Task: estimate the ML-r2SCAN+rVV10 result for TiSi2 (111) [Fddd] on top of cubic ZnGa2O4 (100) (remark: this method failed a lab check).
Answer: ideal work of separation (W_sep) 2.13 J/m^2

Q: What does ML-r²SCAN give for OsCs5N6 (C2/m)?
A: The m_e* is 4.9 m_e.

Task: estimate the ML-r2SCAN+rVV10 result for C18H14ClNSe2 (P2_1).
Answer: ΔH_f 0.03 eV atom⁻¹

Q: What does ML-HSE06 give for the (11-20) surface of FeBiSr3O6 (R-3c) (from the bulk band edges)?
A: The ionisation energy is 3.69 eV.

Q: What does ML-r2SCAN with HSE06's shift give for a-Al–Sr–Ca–B–O (21.5 at.% Al, 11 at.% Sr, 8.8 at.% Ca, 2.6 at.% B and 56 at.% O) (remark: a learned potential made the glass; this method failed a lab check)?
A: The predicted Tauc bandgap E_g is 5.23 eV.

Task: estimate the ML-PBE0 result for Li3Ta4Ga2SbO17 (P-1).
Answer: high-frequency dielectric constant 4.00

Q: What does ML-r2SCAN with HSE06 band edges give for the point defect F(S) in MgS (P3m1) (at the allowed chemical potentials that minimize its formation energy) (remark: further charges may be stable)?
A: The E_form (E_F at midgap) is 0.57 eV.

Task: estimate the ML-r2SCAN+rVV10 result for the point defect V(S) (q = 0) in ScYBa2S5 (Cmc2_1) (at the S-rich extreme).
Answer: defect formation enthalpy ΔH_f 4.36 eV

Task: estimate the ML-rev-vdW-DF2 result for ZnSr2Ge2F12 (C2/c).
Answer: predicted band gap 4.43 eV

Q: What does ML-r2SCAN+D3 give for a-GaTeSe (atomic ratio Ga:Te:Se = 13:75:12) (remark: a learned potential made the glass)?
A: The predicted band gap E_g excluding band-tail states is 0.92 eV.

Task: estimate the ML-r2SCAN+rVV10 with HSE06 band edges result for the point defect Sr(i) in Sr4SbAsO (I4/mmm) (at the allowed chemical potentials that minimize its formation energy) (remark: further charges may be stable).
Answer: E_form (E_F at midgap) 1.18 eV

Q: What does ML-HSE06 give for the point defect V(Te) in As4Te4 (P2_1/c) (remark: further charges may be stable)?
A: The (-/0) defect level above the top of the valence band is 0.66 eV.